Rough figures, taken from calculations and perturbed at random

## wurtzite AlN (P63mc), substitutional Zr on the Al site in the first coordination shell of Ti occupying one Al site
approximate HSE06 results
E_B (neutral): 0.57 eV

## monoclinic HfO2, nearest-neighbor pair of Lu at a Hf site and C replacing an O atom
approximate HSE06 results
E_C − ε(0/-3): 2.41 eV

## alpha-Al2O3 (R-3c), Ge on Al's site next to Ge on Al's site
approximate HSE06 results
pair binding energy for a Fermi level at the valence band's top: -0.48 eV

## 3C-SiC (F-43m), N substituting for C paired with B on the C sublattice at nearest-neighbour distance
approximate HSE06 results
transition level above valence band (+1/0): 0.02 eV

## silicon, gold on the silicon site paired with interstitial carbon
approximate HSE06 results
remark: Au_Si–C_i(-1) can rearrange into a lower defect; Au_Si–C_i can rearrange into a lower defect
binding energy (positive if they attract) (Fermi level at mid-gap): 1.53 eV

## baddeleyite (ZrO2), Cl_O-N_O pair
approximate HSE06 results
remark: the host may rearrange around Cl_O–N_O(+2)
+2/0 thermodynamic level (from VBM): 2.15 eV

## low quartz (SiO2), P at a site normally held by Si with the B-on-Si substitution as its nearest neighbour
approximate HSE06 results
association energy for B_Si(-1) + P_Si(+1) → B_Si–P_Si(0): 1.42 eV

## beta-Ga2O3 (C2/m), Li interstitial in the first coordination shell of S on the O sublattice
approximate HSE06 results
remark: S_O–Li_i(+5) may not be converged
E(+5/+3) − E_VBM: 0.57 eV